Estimates from a network trained on simulations for known or invented materials (not first-principles results)

We ran ML-r²SCAN+U on LiMn25Fe2O36 (space group P1) and found that its energy of formation is -2.01 eV per atom.
When CaScTe (space group Pnma) is calculated with ML-r²SCAN, the energy of formation is -1.05 eV per atom.
We ran ML-r²SCAN+rVV10 on Rb2PtH2 (space group I4/mmm) and found that its energy of formation is -0.31 eV per atom.
We ran ML-HSE06 on ScMgBiO (space group P4/nmm) and found that its energy of formation is -1.68 eV per atom.